All results below come from a machine-learned surrogate that estimates what the named method would give; none is a calculation or measurement. Some random noise has been added.

Applied to Ag on Zn's site next to interstitial Co in wurtzite ZnO (P63mc), ML-HSE gives the binding energy for neutral pair from neutral constituents (> 0 is attractive) as 3.3 eV.
Q: What is the ML-HSE complex binding energy (isolated defects minus complex) for neutral defects for phosphorus replacing boron neighboring interstitial boron in h-BN? A: 3.47 eV.
As for a nickel interstitial defect paired with substitutional nickel on the aluminum site in alpha-aluminum(III) oxide, the pairing energy (neutral pair from neutral constituents, isolated defects minus complex) with ML-HSE comes out at 1.7 eV.
Here the complex binding energy (> 0 is attractive) for neutral defects for a defect pair of an Ag interstitial and an Ag interstitial in GaAs is given by ML-HSE as 0.92 eV.
The value we adopt for the ML-HSE neutral-pair binding energy of a defect pair in MoSe2 monolayer with the Ni adatom next to the Mg_Mo substitutional defect is about 2.39 eV.
For the complex formed by substitutional boron on the titanium site and tantalum in an interstitial position in anatase TiO2, the ML-HSE association energy for neutral defects (positive means attraction) is about 4.8 eV.
Q: What is the ML-HSE association energy (neutral defects, positive = bound) for the Y_Ti–B_Ti pair in anatase TiO2? A: 0.0 eV.
The table lists the ML-HSE binding energy (positive if they attract) (between neutral defects) for F on Te's site next to interstitial Au in zinc-blende CdTe (F-43m) as about 1.22 eV.
Entry for Na_Al–Sb_As in zinc blende AlAs: ML-HSE binding energy E_b for neutral defects (positive means attraction) = about 0.5 eV.
With the ML-HSE functional, the binding energy for neutral pair from neutral constituents (positive = bound) for a Sr-for-Zn substitution complexed with a Pd-for-Zn substitution in zinc-blende ZnSe works out to 0.7 eV.
For H on the O site neighboring P on the Si site in Si2N2O (Cmc2_1, no. 36), the ML-HSE pair binding energy (energy cost of separating the pair) for neutral defects is 2.79 eV.
In ML-HSE, the E_bind (> 0 is attractive) for neutral pair from neutral constituents associated with the (Oᵢ + Pdᵢ) complex in cubic zinc sulfide is about 2.2 eV.
ML-HSE puts the binding energy (positive if they attract) (between neutral defects) for a vacancy–Ba defect pair (VO–BaY) in cubic Y₂O₃ (Ia-3, #206) at 5.2 eV.
Applied to In on the Mo sublattice directly beside substitutional F on the Se site in MoSe2 monolayer, ML-HSE gives the binding energy (energy released when two neutral defects form a neutral pair) as 1.96 eV.
Q: What is the ML-HSE complex binding energy (neutral defects, > 0 is attractive) for Si on B's site next to interstitial C in BN (F-43m)? A: 2.70 eV.
